Properties predicted by machine learning

With ML-r²SCAN+rVV10, we obtain for MgCs2Po2 (space group Ibam) a predicted band gap of 2.06 eV.

Calculations on Rh2Y2Li (space group P4/mbm) with ML-DFT (LDA) yield a predicted band gap of 0.00 eV.